# A fitted model's guesses for known or invented materials

Crystal	Functional	Remark	Work of separation [J/m²]
Rh(001) on top of Pt₂Si(101)	ML-r2SCAN+rVV10	this method failed a lab check	3.59
TiAl(101) on top of MgGa₂O₄(001)	ML-r2SCAN+rVV10	this method failed a lab check	1.31
CuPd(110) on top of ZrN(001)	ML-r2SCAN+rVV10	this method failed a lab check	2.99
Pd(001) on top of LiTaO₃(101̄0)	ML-r2SCAN+rVV10	this method failed a lab check	1.16
Sr(111) on top of NiSi₂(111)	ML-r2SCAN+rVV10	this method failed a lab check	2.13
TiAl(101) on top of PbWO₄(001)	ML-r2SCAN+rVV10	this method failed a lab check	1.49
Y(0001) on top of HfGeO₄(112)	ML-r2SCAN+rVV10	this method failed a lab check	3.45
CuAu(101) on top of V-terminated V₃Si(001)	ML-r2SCAN+rVV10	this method failed a lab check	3.36
Co(0001) on top of Ta₂C(011̄2)	ML-r2SCAN+rVV10	this method failed a lab check	3.92
Pt(111) on top of MoN-terminated MoN(112̄0)	ML-r2SCAN+rVV10	this method failed a lab check	3.78
Ru(0001) on top of Ti-terminated Ti₂AlC(0001)	ML-r2SCAN+rVV10	this method failed a lab check	5.87
Pb(001) on Ti-ended Ti5Si3(0001) (Mn5Si3 structure)	ML-r2SCAN+rVV10	this method failed a lab check	1.85